# Values estimated by a neural network for possibly hypothetical materials (not calculations)

Crystal & Symmetry & Functional & ε$_{inf}$ \\
\hline
CuK$_{5}$O$_{2}$S & No. 123 & ML-DFT-HSE06 & 2.8 \\
InAl3P4 & P-43m & ML-DFT-HSE06 & 7.7 \\
Na2Cu5Ge4O14 & P-1 & ML-DFT-HSE06 & 3.4 \\
Sn$_{3}$Zn$_{2}$O$_{8}$ & No. 12 & ML-DFT-r2SCAN & 3.9 \\
HfPb10SO21 & P31 & ML-DFT-r2SCAN & 5.8 \\
BiLi$_{5}$O$_{4}$ & No. 36 & ML-DFT-r2SCAN & 3.8 \\
PtCdON$_{2}$H$_{4}$I$_{2}$ & No. 2 & ML-DFT-HSE06 & 4.3 \\
SrSi$_{6}$P$_{8}$ & No. 44 & ML-DFT-HSE06 & 9 \\